Estimates for ideal, clean interfaces

{"formula": "Li3Sb (111) on tetragonal BaTiO3 (210)", "xc": "estimated r²SCAN+rVV10", "ideal work of separation [J/m^2]": 1.5}
{"formula": "TaS3 (10-1) on cubic CsPbBr3 (110)", "xc": "estimated r²SCAN+rVV10", "remark": "this method failed a lab check: work of separation", "ideal work of separation [J/m^2]": 0.2}
{"formula": "NbIr (101) on PtAl (110)", "xc": "estimated r²SCAN+rVV10", "ideal work of separation [J/m^2]": 3.7}
{"formula": "NiSb (0001) on LaNbO4 (110)", "xc": "estimated r²SCAN+rVV10", "remark": "this method failed a lab check: work of separation", "ideal work of separation [J/m^2]": 1.3}
{"formula": "R-3m KHoS2(10-14) on P-4m2 InGaSb2(112) [zincblende (110)]", "xc": "estimated r²SCAN+rVV10", "ideal work of separation [J/m^2]": 0.5}
{"formula": "PtTe2 (0001) on La4Ti3O12 (01-12)", "xc": "estimated r²SCAN+rVV10", "remark": "this method failed a lab check: work of separation", "ideal work of separation [J/m^2]": 0.4}
{"formula": "YB6 (110) on VN (100)", "xc": "estimated r²SCAN+rVV10", "ideal work of separation [J/m^2]": 2.3}
{"formula": "Sr3GeO (100) on CuBSe2 (110)", "xc": "estimated r²SCAN+rVV10", "ideal work of separation [J/m^2]": 1.4}
{"formula": "Nb4O5 (100) on MnIr (110)", "xc": "estimated r²SCAN+rVV10", "ideal work of separation [J/m^2]": 3.5}
{"formula": "P6/mmm ZrB2(10-11) on R-3 CaSnO3(0001)", "xc": "estimated r²SCAN+rVV10", "remark": "this method failed a lab check: work of separation", "ideal work of separation [J/m^2]": 0.8}
{"formula": "Rh (100) on Cu2CdGeTe4 (001)", "xc": "estimated r²SCAN+rVV10", "remark": "this method failed a lab check: work of separation", "ideal work of separation [J/m^2]": 2.8}
{"formula": "P-3m1 Ta2C(0001) on P63/mmc La(0001)", "xc": "estimated r²SCAN+rVV10", "ideal work of separation [J/m^2]": 3}
{"formula": "CuAl2-type W2B (101)/La (111) interface", "xc": "estimated r²SCAN+rVV10", "remark": "this method has passed no lab check, and failed one on pairs that react", "ideal work of separation [J/m^2]": 3.4}
{"formula": "I4/mmm HfH2(101) on Pnma CaSnO3(010)", "xc": "estimated r²SCAN+rVV10", "remark": "this method failed a lab check: work of separation", "ideal work of separation [J/m^2]": 2.4}
{"formula": "Pt-terminated delafossite-type PtCoO2 (0001)/NiAl (110) interface", "xc": "estimated r²SCAN+rVV10", "remark": "this method has passed no lab check, and failed one on pairs that react", "ideal work of separation [J/m^2]": 5.4}
{"formula": "Fm-3m HoTe(100) on P-3m1 ZrS2(0001)", "xc": "estimated r²SCAN+rVV10", "remark": "this method failed a lab check: work of separation", "ideal work of separation [J/m^2]": 0.8}
{"formula": "CuAl2-type Ta2B (101)/Zr (0001) interface", "xc": "estimated r²SCAN+rVV10", "remark": "this method has passed no lab check, and failed one on pairs that react", "ideal work of separation [J/m^2]": 4.5}
{"formula": "NbP (001) on Ca2SiO4 (100)", "xc": "estimated r²SCAN+rVV10", "remark": "this method failed a lab check: work of separation", "ideal work of separation [J/m^2]": 1.5}
{"formula": "P4/nmm LaCuOS(001) on Fd-3m MgAl2O4(100)", "xc": "estimated r²SCAN+rVV10", "ideal work of separation [J/m^2]": 1.4}
{"formula": "TiO2 (101) (P4_2/mnm) on Na2S (111)", "xc": "estimated r²SCAN+rVV10", "ideal work of separation [J/m^2]": 0.4}
{"formula": "NbAs (001) on BaPd (010)", "xc": "estimated r²SCAN+rVV10", "ideal work of separation [J/m^2]": 1.5}
{"formula": "V3Si (100) on WSi2 (001)", "xc": "estimated r²SCAN+rVV10", "ideal work of separation [J/m^2]": 4.4}
{"formula": "Au (110) on HfIr3 (100)", "xc": "estimated r²SCAN+rVV10", "ideal work of separation [J/m^2]": 4.2}
{"formula": "P63/m Si3N4(11-20) on C2/m As2Te3(201)", "xc": "estimated r²SCAN+rVV10", "ideal work of separation [J/m^2]": 1}
{"formula": "Cmcm ZrGe2(021) on Pm-3m ZrRu(100)", "xc": "estimated r²SCAN+rVV10", "ideal work of separation [J/m^2]": 3.9}
{"formula": "YPt3 (100) on WC (11-20)", "xc": "estimated r²SCAN+rVV10", "ideal work of separation [J/m^2]": 4.4}
{"formula": "Bi2Ru2O7 (110) on cubic TaN (100)", "xc": "estimated r²SCAN+rVV10", "ideal work of separation [J/m^2]": 3.4}
{"formula": "TbN (100) on CaMg2N2 (10-11)", "xc": "estimated r²SCAN+rVV10", "ideal work of separation [J/m^2]": 1.5}
{"formula": "Im-3m Li(111) on Pm-3m ScAl3(111)", "xc": "estimated r²SCAN+rVV10", "ideal work of separation [J/m^2]": 1.5}
{"formula": "PbSb2O6 (10-12) on Bi2TeO6 (010)", "xc": "estimated r²SCAN+rVV10", "ideal work of separation [J/m^2]": 1.6}
{"formula": "Sr-terminated orthorhombic perovskite-type SrZrO3 (101)/Zn (0001) interface", "xc": "estimated r²SCAN+rVV10", "remark": "this method failed a lab check: a work of adhesion's change between two substrates", "ideal work of separation [J/m^2]": 0.9}
{"formula": "Pa (110) on TaO2 (110)", "xc": "estimated r²SCAN+rVV10", "ideal work of separation [J/m^2]": 3.4}